Estimated by a model fitted to DFT

* Li (110)/Si-terminated V₃Si (111): surrogate r²SCAN+rVV10 (remark: this method has passed no lab check, and failed one on pairs that react) work of separation (WoS) 2.1 J/m^2
* Pt₂Ge (10-11)/PtSn₂ (110) junction: surrogate r²SCAN+rVV10 work of interfacial separation 2.29 J/m^2
* Sr₃Ti₂O₇ (001)/AgCl (100) junction: surrogate r²SCAN+rVV10 work of interfacial separation 1.05 J/m^2
* ScAl₃ (100)/Ba₂SnO₄ (001) junction: surrogate r²SCAN+rVV10 (remark: this method failed a lab check: work of separation) work of interfacial separation 1.45 J/m^2
* TiSi (110)/PdGa (100) junction: surrogate r²SCAN+rVV10 work of interfacial separation 2.39 J/m^2
* P6/mmm La10Si8O3(10-10) on P63/mmc Mo2GaC(0001): surrogate r²SCAN+rVV10 work of interfacial separation 3.37 J/m^2
* Ti₃AlN (110)/Ba₂MgWO₆ (110) junction: surrogate r²SCAN+rVV10 (remark: this method failed a lab check: work of separation) work of interfacial separation 2.62 J/m^2
* Al (110)/Fe (100) junction: surrogate r²SCAN+rVV10 work of interfacial separation 4.58 J/m^2
* I4/mmm MoSi2(110) on I4/m Zr5Te4(100): surrogate r²SCAN+rVV10 work of interfacial separation 1.14 J/m^2
* WC (10-10)/tetragonal PbTiO₃ (100) junction: surrogate r²SCAN+rVV10 (remark: this method failed a lab check: work of separation) work of interfacial separation 1.39 J/m^2
* V (100)/tetragonal GeO₂ (100) junction: surrogate r²SCAN+rVV10 (remark: this method failed a lab check: work of separation) work of interfacial separation 5.16 J/m^2
* AgMg (110)/anatase-type TiO₂ (001): surrogate r²SCAN+rVV10 (remark: this method failed a lab check: a work of adhesion's change between two substrates) work of separation (WoS) 1.34 J/m^2
* ZrGe (110)/InGaP₂ (112) [zincblende (110)] junction: surrogate r²SCAN+rVV10 (remark: this method failed a lab check: work of separation) work of interfacial separation 1.69 J/m^2
* Fd-3m YPt2(110) on R-3m Sr3V2O8(01-12): surrogate r²SCAN+rVV10 (remark: this method failed a lab check: work of separation) work of interfacial separation 1.46 J/m^2
* Ir (110)/Li (110) junction: surrogate r²SCAN+rVV10 work of interfacial separation 3.66 J/m^2
* TiSi₂ (010) (Cmcm)/hexagonal CdS (11-20) junction: surrogate r²SCAN+rVV10 (remark: this method failed a lab check: work of separation) work of interfacial separation 1.49 J/m^2
* Nb₃Pt (110)/YAlO₃ (001) junction: surrogate r²SCAN+rVV10 (remark: this method failed a lab check: work of separation) work of interfacial separation 2.25 J/m^2
* Fm-3m TaN(100) on I4/mcm Ta2B(101): surrogate r²SCAN+rVV10 work of interfacial separation 3.73 J/m^2
* Immm V3B4(001) on F-43m LuNiSb(110): surrogate r²SCAN+rVV10 (remark: this method failed a lab check: work of separation) work of interfacial separation 3.04 J/m^2
* NbAs₂ (20-1)/Nb₂GaC (0001) junction: surrogate r²SCAN+rVV10 work of interfacial separation 3.94 J/m^2
* Pmmn Cu3Al(100) on Pm-3m YZn(100): surrogate r²SCAN+rVV10 work of interfacial separation 2.75 J/m^2
* Y₂BiO₂ (103)/orthorhombic BaTiO₃ (010) junction: surrogate r²SCAN+rVV10 (remark: this method failed a lab check: work of separation) work of interfacial separation 1.36 J/m^2
* I4/mcm Ta5Si3(101) on P-62m Pt2Ge(11-21): surrogate r²SCAN+rVV10 work of interfacial separation 4.27 J/m^2
* SrMg (100)/LaOS (201) junction: surrogate r²SCAN+rVV10 (remark: this method failed a lab check: work of separation) work of interfacial separation 2.23 J/m^2
* CoPt (001)/Cu₂ZnGeSe₄ (001) junction: surrogate r²SCAN+rVV10 (remark: this method failed a lab check: work of separation) work of interfacial separation 2.34 J/m^2
* BaZrN₂ (001)/AlSb (110) junction: surrogate r²SCAN+rVV10 work of interfacial separation 0.59 J/m^2
* Co (0001)/MgWO₄ (−111): surrogate r²SCAN+rVV10 (remark: this method failed a lab check: a work of adhesion's change between two substrates) work of separation (WoS) 1.01 J/m^2
* TbAs (100)/CaSe (100) junction: surrogate r²SCAN+rVV10 (remark: this method failed a lab check: work of separation) work of interfacial separation 1.16 J/m^2
* NiB (010)/Sr₃Ti₂O₇ (001) junction: surrogate r²SCAN+rVV10 (remark: this method failed a lab check: work of separation) work of interfacial separation 0.75 J/m^2
* R-3c Ti2O3(11-20) on P63/mmc Ru2B3(10-12): surrogate r²SCAN+rVV10 work of interfacial separation 2.54 J/m^2
* P63/mmc Hf(0001) on Fm-3m HoTe(100): surrogate r²SCAN+rVV10 work of interfacial separation 1.99 J/m^2
* RuO₂ (101)/Ir₃Si (101) junction: surrogate r²SCAN+rVV10 work of interfacial separation 2.81 J/m^2